Surrogate-model predictions

crystal	theory	remark	work of separation [J/m²]
CrB-type TaB(001)/FeB-type TiB(001) stack	ML-estimated r²SCAN+rVV10	-	4.54
cubic ZnTe(100)/rhombohedral KSmS$_2$(10$\bar{1}$4) stack	ML-estimated r²SCAN+rVV10	-	0.61
cubic CoSi(111)/body-centered cubic Ta(111) stack	ML-estimated r²SCAN+rVV10	-	4.65
rutile-type IrO$_2$(110)/B3 AlSb(110) stack	ML-estimated r²SCAN+rVV10	this method failed a lab check: work of separation	2.19
body-centered cubic Nb(111)/cubic TaIr$_3$(111) stack	ML-estimated r²SCAN+rVV10	-	4.5
cubic MgAu(110)/hexagonal Ta$_2$AlC(0001) stack	ML-estimated r²SCAN+rVV10	-	3.45
P63/mmc Pt2Si3(0001) on P4/nmm BaHI(001)	ML-estimated r²SCAN+rVV10	this method failed a lab check: work of separation	0.43
tetragonal Sn(110)/cubic SiC$_2$N$_4$(111) stack	ML-estimated r²SCAN+rVV10	this method failed a lab check: work of separation	0.75
cubic Ba$_3$SnO(100)/tetragonal Cu$_2$S(101) stack	ML-estimated r²SCAN+rVV10	this method failed a lab check: work of separation	1.83
B1 NaH(100)/polar orthorhombic ZrO$_2$(100) stack	ML-estimated r²SCAN+rVV10	-	0.68
Fd-3m LaPt2(111) on P212121 BaSiO3(001)	ML-estimated r²SCAN+rVV10	this method failed a lab check: work of separation	1.13
β-Ta$_2$N(0001)/α-GaGeTe(0001) stack	ML-estimated r²SCAN+rVV10	this method failed a lab check: work of separation	1.39
CuAu(101) on NiGe(011)	ML-estimated r²SCAN+rVV10	this method has passed no lab check, and failed one on pairs that react	2.05
AgMg(110) on Mo-ended Mo$_3$Si(110)	ML-estimated r²SCAN+rVV10	this method has passed no lab check, and failed one on pairs that react	2.73
tetragonal Mo$_3$B$_2$(100)/hexagonal NbN(10$\bar{1}$1) stack	ML-estimated r²SCAN+rVV10	-	4.29
cubic SrTl(110)/hexagonal HfB$_2$(10$\bar{1}$1) stack	ML-estimated r²SCAN+rVV10	-	1.99